Neither calculated nor measured, every value below is a machine-learned model's estimate of what the named method would find. Some random noise has been added.

The value we adopt for the estimated HSE06 neutral-pair binding energy (positive when the pair is more stable than its separate neutral parts) of substitutional Zr on the Ge site adjacent to the Br_Ge substitutional defect in SiGe (F-43m) is 1.6 eV.
The table lists the estimated r2SCAN relaxed interfacial work of separation for the Os(0001)/Nb2O5(111) (B-type pentoxide structure) stack with B impurities at 4.0e14 cm⁻² between the layers (remark: not checked against measurements) as about 1.3 J/m2.
For Si with the Ta_Si substitutional defect sitting right next to substitutional Zn on the Si site, we find the estimated HSE06 pair dissociation energy (energy needed to split the neutral pair into isolated neutral defects) to be about 1.6 eV.
Going by estimated HSE06, the trap binding energy (last interstitial only, all species neutral, positive if trapped) for the complex formed when W at an interstitial site joins a vacant site bordered by four N in substitutional positions in silicon should be about -0.36 eV.
The table lists the estimated HSE06 neutral-pair binding energy for AlAs (F-43m) with the Ag interstitial sitting right next to a vacancy on the As sublattice as about 2.6 eV.
The estimated HSE06 data give the interstitial detachment energy (cost of moving the added interstitial far from the cluster, all species neutral) for Cu at an interstitial site bound to the PV complex in Ge as 3.65 eV.
System: an extra Ti atom between lattice sites located at the SiGe(110)/Cr (bcc) boundary (remark: an idealized interface); functional: estimated r2SCAN; dopant segregation energy (positive if the dopant prefers the semiconductor interior to every interface site): -2.3 eV.
We report the estimated r2SCAN minimum segregation energy (interface minus semiconductor interior, at the most favourable site) for Nb at an interstitial site at the buried interface of Ti3Cu4-covered Si(001) (remark: an idealized interface) as -1.92 eV.
The separation energy per unit area (after relaxation, impurity kept on the side that minimizes the energy) obtained with estimated r2SCAN+rVV10 for the AgMg(110)/MoB2(10-14) (rhombohedral MoB2 structure) junction incorporating a sheet density of 2.1e14 N atoms per cm² (remark: this method has passed no lab check, and failed one on pairs that react) is 2.5 J/m2.
Question: For a single Au atom replacing Ge next to Mn at an interstitial site in SiGe, what is the binding energy (energy released when two neutral defects form a neutral pair) in estimated HSE06? Answer: 1.8 eV.
With exchange and correlation described by estimated HSE06, the neutral binding energy (referenced to the two isolated neutral defects, positive if pairing is favoured) for the C-on-O substitution directly beside one Co atom in an interstitial position in Si2N2O is 5.28 eV.
